Rough figures, taken from calculations and perturbed at random

{"formula": "Cu2O", "sg": "Pn-3m", "case": "interstitial Be diffusion, cuprite, charge +2", "xc": "approximate r2SCAN", "remark": "In r2SCAN a form with the displaced host atom further from the guest, or the host further rearranged, lies up to 0.1 eV below the lowest compact form; The lowest form's or the saddle's largest moves, in the smaller cell and then in HSE06, add up to over 0.8 Å, so HSE06's value is less sure", "migration barrier (in all three dimensions) [eV]": 0.13}
{"formula": "GaN", "sg": "P63mc", "case": "B migration by the vacancy mechanism, wurtzite, on Ga's site, paired with a vacancy of Ga, charge -3", "xc": "approximate r2SCAN", "migration barrier (in all three dimensions) [eV]": 2.23}